Estimated by a model fitted to DFT

* zinc-blende carborundum, defect pair of a Cl-for-C substitution and a N-for-C substitution (Cl(C)–N(C)): estimated DFT-HSE06 E_bind (Cl(C) (q = +1) + N(C) (q = +1) ⇌ (Cl(C)-N(C)) (q = +2), > 0 is attractive) -0.22 eV
* MgO in Fm-3m, interstitial H next to interstitial vanadium (V, which isn't a vacancy): estimated DFT-HSE06 E_bind (neutral pair from neutral constituents, > 0 is attractive) 2.84 eV
* hexagonal lanthanum sesquioxide, defect pair of a P-for-O substitution and a Cr interstitial defect (P(O)–Cr(i)): ML-estimated DFT-HSE06 E_bind (Fermi energy at the conduction band edge, > 0 is attractive) 0.34 eV
* zircon-type ZrSiO4, defect pair of a F-for-O substitution and a K interstitial defect (F(O)–K(i)): estimated DFT-HSE06 E_bind (neutral pair from neutral constituents, > 0 is attractive) 2.14 eV
* monoclinic HfO2 in P21/c, Li on Hf's site next to W on Hf's site: ML-estimated DFT-HSE06 E_bind (Li(Hf) (q = -3) + W(Hf) (q = +1) ⇌ (Li(Hf)-W(Hf)) (q = -2), > 0 is attractive) 0.99 eV
* theta-Al2O3 in C2/m, K on Al's site next to Mg on Al's site: estimated DFT-HSE06 E_bind (neutral pair from neutral constituents, > 0 is attractive) 0.96 eV
* 2H-tungsten(IV) sulfide in P63/mmc, defect pair of an Al-for-W substitution and a N-for-S substitution (Al(W)–N(S)): ML-estimated DFT-HSE06 E_bind (Fermi energy at the valence band edge, > 0 is attractive) 0.2 eV
* cubic diamond (carbon), defect pair of B on a lattice site and a H interstitial defect (B(C)–H(i)): surrogate DFT-HSE06 E_bind (B(C) (q = -1) + H(i) (q = 0) ⇌ (B(C)-H(i)) (q = -1), > 0 is attractive) -0.21 eV
* hexagonal gallium mononitride, defect pair of an O interstitial defect and a vanadium interstitial defect: ML-DFT-HSE06 E_bind (Fermi energy at the conduction band edge, > 0 is attractive) 1.54 eV
* wurtzite aluminium nitride, defect pair of a Mn-for-Al substitution and an Al monovacancy (Mn(Al)–V(Al)): surrogate DFT-HSE06 E_bind (Mn(Al) (q = -1) + V(Al) (q = -1) ⇌ (Mn(Al)-V(Al)) (q = -2), > 0 is attractive) 0.63 eV
* anatase titanium(IV) oxide in I41/amd, defect pair of a S-for-O substitution and a Co interstitial defect (S(O)–Co(i)): ML-estimated DFT-HSE06 E_bind (S(O) (q = 0) + Co(i) (q = +1) ⇌ (S(O)-Co(i)) (q = +1), > 0 is attractive) 0.02 eV
* BN in F-43m, K on B's site next to P on B's site: ML-predicted DFT-HSE06 E_bind (K(B) (q = -2) + P(B) (q = 0) ⇌ (K(B)-P(B)) (q = -2), > 0 is attractive) 0.89 eV